compound	symmetry	theory	remark	predicted band gap [eV]
LaCrF6	Fm-3m	ML-HSE06	-	5.90
Cs3SiAsSe5	P21/m	ML-HSE06	-	2.83
Ag2InS3	Cmce	ML-DD-RSH-CAM with spin-orbit coupling	-	0.36
ZnNO3F	P212121	ML-HSE06	-	5.37
WSrBa2O6	C2/m	ML-HSE06	-	4.38
Ba7S8	C2	ML-HSE06	-	2.76
LiCoGe2	Cmcm	ML-HSE06	-	0.00
Bi3YO6	R3c	ML-HSE06	-	3.51
KHgC2N2I	Cmcm	ML-HSE06	-	3.64
La2SbO5	P-1	ML-HSE06	-	3.46
CsRbP2S6	Pmmn	ML-HSE06	-	3.16
Sn7PtZn8	F-43m	ML-HSE06	-	0.00
Ni8ZnCa7N8	P21/c	ML-HSE06	-	0.05
Sn2Cr21Ca3Te24S2	Cmmm	ML-HSE06	-	0.00
BaLa2CuO5	I4/mcm	ML-HSE06	-	3.06
Ca12RuV7O32	P1	ML-HSE06	-	2.70
LiAg3Sn2Hg2Se6O2	I-4	ML-evGW0	-	0.76
calcium zirconium trioxide (CaZrO3)	C2/m	ML-HSE06	-	5.46
CuErGe2O6	C2/c	ML-HSE06	4f levels left out	2.38
SnFe2RaO6	P63/m	ML-HSE06	-	3.77
C2H2BF3IN	P21/c	ML-HSE06	-	4.16
Nb2BP	P63/mmc	ML-HSE06	-	0.00
FeCa3Ge2O8	Pmc21	ML-HSE06	-	2.47
ZnNiCuF6	P42nm	ML-HSE06	-	3.87
Mo8Sn7PtO32	C2	ML-HSE06	-	1.92
CdZnIn4Sn2As8	C2	ML-HSE06	-	0.46
Y4AuTa11O36	P-1	ML-HSE06	-	2.49
Sn11RhBiGe3O32	Fmm2	ML-HSE06	-	1.26
MgAl3ON3	Pm	ML-HSE06	-	4.99
Ni3V3LiNa2O12	P4122	ML-HSE06	-	4.04
OsZrNa2O6	Fm-3m	ML-HSE06	-	0.00
C12H12Cl4N2O2U	P-1	ML-HSE06	-	3.65